Estimates, from a fitted model

Columns: ML-estimated band gap [eV]; ML-estimated Debye temperature [K]; ML-estimated heat of formation [eV/atom]; ML-estimated thermal conductivity [W/(cm K)]; ML-estimated high-frequency dielectric constant
Ba0.1Cd0.9Se: 1.84, 179, -0.8, 0.0168, 6.1
Ag3Zn(BiO2)5: 2.42, 218, -1.0, 0.0086, 5.8
YbRb0.25K0.75W2O8: 4.25, 350, -2.8, 0.0303, 3.80
TaAg3O8: 1.36, 291, -0.8, 0.051, 7.8
Ga0.95In0.05Sb: 0.66, 265, -0.21, 0.135, 14.5
CsZn3In7Se2S12: 2.55, 225, -0.9, 0.0167, 5.2
CrAu1.84Ag0.16Pb6O12: 1.71, 190, -1.1, 0.0088, 5.7
CsAuS4: 2.07, 141, -0.46, 0.0103, 5.2
TiB5IO11: 3.38, 481, -2.5, 0.0368, 3.01
RbSrVO4: 3.79, 316, -2.8, 0.0177, 3.17
Ba0.8Te0.2Si: 1.13, 237, -0.8, 0.0107, 9.8
Zn2InAgS4 [I-42m]: 2.26, 267, -0.77, 0.0234, 5.4
K4P3O12: 6.51, 339, -2.3, 0.0172, 2.22
EuAlTeO6: 3.11, 475, -2.6, 0.067, 3.74
Na5Al7O13: 5.98, 581, -3.0, 0.0459, 2.38
B0.4Ga0.6N: 4.36, 758, -0.9, 0.201, 4.68
Cu1.82Mg0.18O: 2.19, 242, -0.77, 0.0257, 6.6
BaCu2Ge0.08Sn0.92Se4: 1.61, 217, -0.8, 0.0077, 7.4
CaBiO2I: 3.21, 202, -2.0, 0.0134, 4.72
B0.3Ga0.7N: 4.10, 728, -0.8, 0.202, 4.88
Sr3Co1.5Fe0.5O5Cl2: 1.74, 330, -2.4, 0.0237, 4.16
CoTi2O2(AsO4)2: 2.44, 485, -2.2, 0.0256, 3.92
LaLu2Ta3O12: 4.57, 392, -3.5, 0.0216, 4.44
CdSiSb2 [I-42d, no. 122]: 0.97, 224, -0.03, 0.0458, 13.4
Sr4Co9Sn8H3O26: 1.97, 345, -1.8, 0.0182, 4.50
Li2Cd(PO3)2: 5.64, 429, -2.4, 0.0233, 2.72
CsAlSe2: 3.70, 137, -1.4, 0.0104, 3.81
CSeBrF3 [P2_1/c, no. 14]: 3.69, 150, -1.0, 0.0103, 2.84
Sc2C2S7: 2.58, 277, -0.9, 0.0319, 5.2
La4Si3S6O6: 4.22, 337, -2.7, 0.0218, 4.67
Sr2CaB2O6: 6.55, 443, -3.2, 0.0260, 2.99
BeIn2Te4: 1.51, 188, -0.41, 0.0210, 8.4